Approximate values from a learned model for real and hypothetical materials.

At the ML model of a dielectric-dependent hybrid with spin–orbit coupling level, La0.5Y0.5LuO3/K0.5Ag0.5TaO3 on GdScO3(001) (remark: this method failed a lab check) shows a VBO (La₀.₅Y₀.₅LuO₃ − K₀.₅Ag₀.₅TaO₃) of 0.28 eV.
At the ML model of a dielectric-dependent hybrid with spin–orbit coupling level, the BiInO₃/Bi₀.₅La₀.₅ScO₃ heterojunction (substrate: SrTiO₃(001)) (remark: this method failed a lab check) shows a VBO (BiInO₃ − La₀.₅Bi₀.₅ScO₃) of 0.04 eV.
At the ML model of a dielectric-dependent hybrid with spin–orbit coupling level, La0.5Bi0.5Al0.25Sc0.75O3/Ba0.5Ca0.5SnO3 on KTaO3(001) (remark: this method failed a lab check) shows a VBO (La₀.₅Bi₀.₅Al₀.₂₅Sc₀.₇₅O₃ − Ba₀.₅Ca₀.₅SnO₃) of 1.65 eV.
According to an ML model of a dielectric-dependent hybrid with spin–orbit coupling, the Bi₀.₅La₀.₅InO₃/Ba₀.₅Sr₀.₅Zr₀.₂₅Ti₀.₇₅O₃ heterojunction (substrate: PrScO₃(001)) (remark: this method failed a lab check) has a VBO (La₀.₅Bi₀.₅InO₃ − Ba₀.₅Sr₀.₅Zr₀.₂₅Ti₀.₇₅O₃) of 0.62 eV.
At the ML model of a dielectric-dependent hybrid with spin–orbit coupling level, the β-Ga₁.₂₅Al₀.₇₅O₃/β-AlGaO₃ heterojunction (substrate: β-Al₀.₇₅In₀.₅Ga₀.₇₅O₃(2̄01)) (remark: this method failed a lab check) shows a VBO (β-Al₀.₇₅Ga₁.₂₅O₃ − β-AlGaO₃) of 0.08 eV.
According to an ML model of a dielectric-dependent hybrid with spin–orbit coupling, the YLuO₃/LaScO₃ heterojunction (substrate: SrTiO₃(001)) (remark: this method failed a lab check) has a VBO (YLuO₃ − LaScO₃) of 0.40 eV.
At the ML model of a dielectric-dependent hybrid with spin–orbit coupling level, β-Al1.5In0.25Ga0.25O3/β-Al0.75In0.25GaO3 on β-Al0.5In0.5GaO3(−201) (remark: this method failed a lab check) shows a VBO (β-Al₁.₅In₀.₂₅Ga₀.₂₅O₃ − β-Al₀.₇₅In₀.₂₅GaO₃) of -0.23 eV.
According to an ML model of a dielectric-dependent hybrid with spin–orbit coupling, the Ca₀.₅Sr₀.₅TiO₃/AgNbO₃ heterojunction (substrate: Sr₀.₅Ca₀.₅TiO₃(001)) (remark: this method failed a lab check) has a VBO (Sr₀.₅Ca₀.₅TiO₃ − AgNbO₃) of -0.86 eV.
According to an ML model of a dielectric-dependent hybrid with spin–orbit coupling, PbTiO3/PbHfO3 on PbSnO3(001) (remark: this method failed a lab check) has a VBO (PbTiO₃ − PbHfO₃) of 0.20 eV.
At the ML model of a dielectric-dependent hybrid with spin–orbit coupling level, BiAl0.75Sc0.25O3/YSc0.25In0.75O3 on LaAlO3(001) (remark: this method failed a lab check) shows a VBO (BiAl₀.₇₅Sc₀.₂₅O₃ − YSc₀.₂₅In₀.₇₅O₃) of 0.84 eV.
According to an ML model of a dielectric-dependent hybrid with spin–orbit coupling, BaSnO3/Ba0.5Sr0.5ZrO3 on BaZr0.75Sn0.25O3(001) (remark: this method failed a lab check) has a VBO (BaSnO₃ − Ba₀.₅Sr₀.₅ZrO₃) of -0.02 eV.
At the ML model of a dielectric-dependent hybrid with spin–orbit coupling level, the β-Al₁.₂₅In₀.₂₅Ga₀.₅O₃/β-Al₀.₇₅In₀.₅Ga₀.₇₅O₃ heterojunction (substrate: β-Ga₂O₃(2̄01)) (remark: this method failed a lab check) shows a VBO (β-Al₁.₂₅In₀.₂₅Ga₀.₅O₃ − β-Al₀.₇₅In₀.₅Ga₀.₇₅O₃) of -0.44 eV.
According to an ML model of a dielectric-dependent hybrid with spin–orbit coupling, the β-Ga₁.₅In₀.₅O₃/β-In₀.₅Al₀.₅GaO₃ heterojunction (substrate: β-Al₁.₂₅In₀.₅Ga₀.₂₅O₃(010)) (remark: this method failed a lab check) has a VBO (β-In₀.₅Ga₁.₅O₃ − β-Al₀.₅In₀.₅GaO₃) of -0.16 eV.
At the ML model of a dielectric-dependent hybrid with spin–orbit coupling level, KNbO3/KTa0.5Sb0.5O3 on PbZr0.5Hf0.5O3(001) (remark: this method failed a lab check) shows a VBO (KNbO₃ − KTa₀.₅Sb₀.₅O₃) of 0.59 eV.
At the ML model of a dielectric-dependent hybrid with spin–orbit coupling level, the β-Ga₁.₂₅Al₀.₇₅O₃/β-Ga₀.₇₅Al₁.₂₅O₃ heterojunction (substrate: β-AlGaO₃(010)) (remark: this method failed a lab check) shows a VBO (β-Al₀.₇₅Ga₁.₂₅O₃ − β-Al₁.₂₅Ga₀.₇₅O₃) of 0.09 eV.
At the ML model of a dielectric-dependent hybrid with spin–orbit coupling level, the β-AlGa₀.₇₅In₀.₂₅O₃/β-Ga₂O₃ heterojunction (substrate: β-AlIn₀.₅Ga₀.₅O₃(010)) (remark: this method failed a lab check) shows a VBO (β-AlIn₀.₂₅Ga₀.₇₅O₃ − β-Ga₂O₃) of -0.10 eV.
According to an ML model of a dielectric-dependent hybrid with spin–orbit coupling, Ba0.5Sr0.5TiO3/NaSbO3 on SrTiO3(001) (remark: this method failed a lab check) has a VBO (Ba₀.₅Sr₀.₅TiO₃ − NaSbO₃) of 1.12 eV.
At the ML model of a dielectric-dependent hybrid with spin–orbit coupling level, CaTiO3/KSbO3 on La0.5Bi0.5ScO3(001) (remark: this method failed a lab check) shows a VBO (CaTiO₃ − KSbO₃) of 0.49 eV.
According to an ML model of a dielectric-dependent hybrid with spin–orbit coupling, the PbSnO₃/PbZrO₃ heterojunction (substrate: SrZr₀.₂₅Ti₀.₇₅O₃(001)) (remark: this method failed a lab check) has a VBO (PbSnO₃ − PbZrO₃) of -0.33 eV.
At the ML model of a dielectric-dependent hybrid with spin–orbit coupling level, the β-Al₁.₂₅In₀.₅Ga₀.₂₅O₃/β-Ga₀.₅Al₁.₅O₃ heterojunction (substrate: β-Al₀.₇₅In₀.₂₅GaO₃(001)) (remark: this method failed a lab check) shows a VBO (β-Al₁.₂₅In₀.₅Ga₀.₂₅O₃ − β-Al₁.₅Ga₀.₅O₃) of 0.22 eV.
At the ML model of a dielectric-dependent hybrid with spin–orbit coupling level, the RbTaO₃/PbSnO₃ heterojunction (substrate: LaScO₃(001)) (remark: this method failed a lab check) shows a VBO (RbTaO₃ − PbSnO₃) of -0.49 eV.
According to an ML model of a dielectric-dependent hybrid with spin–orbit coupling, LaAl0.75Sc0.25O3/K0.5Ag0.5TaO3 on LaSc0.5In0.5O3(001) (remark: this method failed a lab check) has a VBO (LaAl₀.₇₅Sc₀.₂₅O₃ − K₀.₅Ag₀.₅TaO₃) of -0.17 eV.
At the ML model of a dielectric-dependent hybrid with spin–orbit coupling level, the β-Al₀.₅In₀.₂₅Ga₁.₂₅O₃/β-Al₁.₅In₀.₂₅Ga₀.₂₅O₃ heterojunction (substrate: β-Al₂O₃(010)) (remark: this method failed a lab check) shows a VBO (β-Al₀.₅In₀.₂₅Ga₁.₂₅O₃ − β-Al₁.₅In₀.₂₅Ga₀.₂₅O₃) of 0.37 eV.
At the ML model of a dielectric-dependent hybrid with spin–orbit coupling level, the β-In₀.₅Al₁.₅O₃/β-Al₁.₂₅In₀.₂₅Ga₀.₅O₃ heterojunction (substrate: β-Al₀.₂₅In₀.₂₅Ga₁.₅O₃(010)) (remark: this method failed a lab check) shows a VBO (β-Al₁.₅In₀.₅O₃ − β-Al₁.₂₅In₀.₂₅Ga₀.₅O₃) of -0.11 eV.